Y2NiZnRu (P4/mmm)
functional: ML-r2SCAN
resistivity times mean free path: 15.4 ×10⁻¹⁶ Ω m²

AuZrN (I4/mmm)
functional: ML-r2SCAN
absorption of a small sphere in water (400 to 700 nm): 18.5 μm²/μm³

TiN(001) on Ni2Si(100) (Co2Si structure)
functional: ML-r2SCAN+rVV10
spacing: 1.84 Å

Ni3CrS4 (P-43m)
functional: ML-r2SCAN
magnetisation: 0.143 T